Estimates for ideal, clean interfaces

When hexagonal ZrB2 (10-11) grown on cubic VN (100) is calculated with ML-predicted r2SCAN+rVV10, the work of separation (WoS) is 2.72 J/m2. We ran ML-predicted r2SCAN+rVV10 on cubic Li (100) grown on orthorhombic TiGe2 (111) and found that its work of separation (WoS) is 1.82 J/m2. We ran ML-predicted r2SCAN+rVV10 on orthorhombic Ag3Sn (100) grown on cubic VFeSb (110) (remark: this method failed a lab check: work of separation) and found that its work of separation (WoS) is 2.17 J/m2. We ran ML-predicted r2SCAN+rVV10 on monoclinic Ba3As14 (010) grown on hexagonal MnTe (10-10) and found that its work of separation (WoS) is 0.59 J/m2. When hexagonal CoSn (10-10) grown on tetragonal SnO2 (110) is calculated with ML-predicted r2SCAN+rVV10 (remark: this method failed a lab check: work of separation), the work of separation (WoS) is 1.51 J/m2. When cubic TaC (100) grown on hexagonal PtSb (10-11) is calculated with ML-predicted r2SCAN+rVV10, the work of separation (WoS) is 2.01 J/m2. We ran ML-predicted r2SCAN+rVV10 on cubic Pd (100) grown on orthorhombic Y3Ge5 (001) and found that its work of separation (WoS) is 4.52 J/m2. When cubic PbTe (110) grown on rhombohedral KLaO2 (0001) is calculated with ML-predicted r2SCAN+rVV10, the work of separation (WoS) is 0.32 J/m2. When cubic PrB6 (111) grown on orthorhombic AuSn4 (001) is calculated with ML-predicted r2SCAN+rVV10, the work of separation (WoS) is 0.96 J/m2. We ran ML-predicted r2SCAN+rVV10 on the interface between Be (0001) and W-terminated WC (0001) (remark: this method has passed no lab check, and failed one on pairs that react) and found that its interfacial cleavage energy is 4.58 J/m2. When cubic NdZn (100) grown on trigonal Ta2C (01-11) is calculated with ML-predicted r2SCAN+rVV10, the work of separation (WoS) is 2.88 J/m2. We ran ML-predicted r2SCAN+rVV10 on the interface between Ir (111) and NbN (001) (remark: this method has passed no lab check, and failed one on pairs that react) and found that its interfacial cleavage energy is 3.76 J/m2. We ran ML-predicted r2SCAN+rVV10 on cubic CoAl (110) grown on trigonal SiO2 (01-11) (remark: this method failed a lab check: work of separation) and found that its work of separation (WoS) is 1.96 J/m2. We ran ML-predicted r2SCAN+rVV10 on tetragonal TiH2 (101) grown on orthorhombic Mo2C (010) and found that its work of separation (WoS) is 3.43 J/m2. When cubic PdGa (110) grown on trigonal AlAsO4 (01-12) is calculated with ML-predicted r2SCAN+rVV10 (remark: this method failed a lab check: work of separation), the work of separation (WoS) is 1.43 J/m2. We ran ML-predicted r2SCAN+rVV10 on P4mm BaTiO3(110) on P42/mnm Bi2MgO6(110) and found that its work of separation (WoS) is 1.71 J/m2.